Estimated by a model fitted to DFT

HfO2 in Pca21, Nb on Hf's site next to Zr on Hf's site by estimated HSE06 (remark: shallow levels aren't counted) => transition level above valence band (-4/-5) 5.96 eV